Estimated by a model fitted to DFT

1. h-BN (P63/mmc), Y on B's site next to Y on B's site: surrogate HSE binding energy (positive if they attract) (Y_B(-1) + Y_B(-1) → Y_B–Y_B(-2)) 0.74 eV
2. cubic diamond (C), complex formed by the copper interstitial and oxygen on a lattice site (Cu_i–O_C): ML-HSE binding energy (positive if they attract) (O_C(-1) + Cu_i(0) → O_C–Cu_i(-1)) 4.29 eV
3. monoclinic ZrO2, complex formed by the carbon interstitial and an oxygen-site vacancy (C_i–V_O): ML-predicted HSE binding energy (positive if they attract) (v_O(+1) + C_i(-2) → v_O–C_i(-1)) 2.29 eV
4. monoclinic HfO2, complex formed by the lithium interstitial and tungsten replacing hafnium (Li_i–W_Hf): estimated HSE binding energy (positive if they attract) (Fermi level at the host's own trapped hole's level) -0.2 eV
5. cassiterite (SnO2), complex formed by the potassium interstitial and silver replacing tin (K_i–Ag_Sn): surrogate HSE binding energy (positive if they attract) (Fermi level at the valence band's top) 0.03 eV
6. zinc-blende AlAs (F-43m), Mo on Al's site next to interstitial K: surrogate HSE binding energy (positive if they attract) (Mo_Al(-1) + K_i(+1) → Mo_Al–K_i(0)) 0.7 eV
7. hexagonal La2O3, complex formed by the iron interstitial and aluminum replacing lanthanum (Fe_i–Al_La): ML-estimated HSE binding energy (positive if they attract) (Al_La(0) + Fe_i(+3) → Al_La–Fe_i(+3)) 0.9 eV
8. 4H-SiC (P63mc), Be on Si's site next to Sb on C's site: surrogate HSE binding energy (positive if they attract) (Be_Si(-2) + Sb_C(+1) → Be_Si–Sb_C(-1)) 2.25 eV